Estimated by a model fitted to DFT

Task: estimate the ML-hybrid DFT (HSE06) result for the $\mathrm{Cl_{Se}}$-$\mathrm{B_{W}}$ complex in 2H-tungsten diselenide (remark: shallow levels aren't counted).
Answer: transition level below conduction band (-1/-2) 0.7 eV

Task: estimate the ML-hybrid DFT (HSE06) result for the $\mathrm{Ta_{Al}}$-$\mathrm{C_{Al}}$ complex in theta-alumina (remark: shallow levels aren't counted).
Answer: transition level below conduction band (0/-1) 1.39 eV

Task: estimate the ML-predicted hybrid DFT (HSE06) result for Ta on Ga's site next to Ti on In's site in CuAu-I ordered InGaAs2 in P-4m2 (an ordered alloy) (remark: shallow levels aren't counted).
Answer: transition level below conduction band (+2/+1) 0.31 eV

Task: estimate the surrogate hybrid DFT (HSE06) result for the $\mathrm{Ti_{La}}$-$\mathrm{Na_{Al}}$ complex in rhombohedral lanthanum aluminate (remark: shallow levels aren't counted).
Answer: transition level below conduction band (0/-1) 4.4 eV

Task: estimate the ML-hybrid DFT (HSE06) result for the $\mathrm{C_{N}}$-$\mathrm{As_{Si}}$ complex in sinoite (disilicon dinitride oxide) (remark: shallow levels aren't counted).
Answer: transition level below conduction band (0/-2) 1.6 eV

Task: estimate the ML-hybrid DFT (HSE06) result for the $\mathrm{V_{Zr}}$-$\mathrm{As_{O}}$ complex in zirconium silicate (ZrSiO$_4$) in I4$_1$/amd (remark: shallow levels aren't counted).
Answer: transition level below conduction band (+1/-1) 3.81 eV

Task: estimate the surrogate hybrid DFT (HSE06) result for Mn on Al's site next to N on Al's site in wurtzite AlN in P63mc (remark: shallow levels aren't counted).
Answer: transition level below conduction band (+3/+2) 5.37 eV

Task: estimate the surrogate hybrid DFT (HSE06) result for the $\mathrm{Ni_{i}}$-$\mathrm{Mn_{i}}$ complex in A-lanthanum oxide (remark: shallow levels aren't counted).
Answer: transition level below conduction band (+3/+2) 2.82 eV

Task: estimate the surrogate hybrid DFT (HSE06) result for the $\mathrm{Ti_{Si}}$-$\mathrm{Ba_{Si}}$ complex in beta-silicon nitride in P6$_3$/m (remark: shallow levels aren't counted).
Answer: transition level below conduction band (-1/-2) 3.4 eV

Q: What does ML-estimated hybrid DFT (HSE06) give for the $\mathrm{N_{i}}$-$\mathrm{Cu_{i}}$ complex in ZB gallium arsenide (remark: shallow levels aren't counted)?
A: The transition level below conduction band (+1/0) is 1.14 eV.

Task: estimate the ML-hybrid DFT (HSE06) result for the $\mathrm{V_{Si}}$-$\mathrm{Sn_{C}}$ complex in beta-silicon carbide (remark: shallow levels aren't counted).
Answer: transition level below conduction band (+2/+1) 1.82 eV

Task: estimate the ML-estimated hybrid DFT (HSE06) result for the $\mathrm{Na_{Ga}}$-$\mathrm{In_{Ga}}$ complex in wurtzite gallium nitride (remark: shallow levels aren't counted).
Answer: transition level below conduction band (-1/-2) 2.06 eV

Task: estimate the surrogate hybrid DFT (HSE06) result for Al on Y's site next to Cl on O's site in cubic Y2O3 in Ia-3 (remark: shallow levels aren't counted).
Answer: transition level below conduction band (0/-1) 0.33 eV

Q: What does ML-estimated hybrid DFT (HSE06) give for Ag on Si's site next to Zn on Si's site in α-quartz SiO2 in P3221 (remark: shallow levels aren't counted)?
A: The transition level below conduction band (-1/-2) is 4.91 eV.

Q: What does ML-estimated hybrid DFT (HSE06) give for Ca on Ti's site next to Y on Ti's site in anatase TiO2 in I41/amd (remark: shallow levels aren't counted)?
A: The transition level below conduction band (0/-1) is 2.59 eV.

Q: What does ML-estimated hybrid DFT (HSE06) give for the $\mathrm{H_{i}}$-$\mathrm{Se_{O}}$ complex in HZO (HfZrO$_4$) in Pc (ordered arrangement of the alloy atoms) (remark: shallow levels aren't counted)?
A: The transition level below conduction band (+3/+1) is 3.9 eV.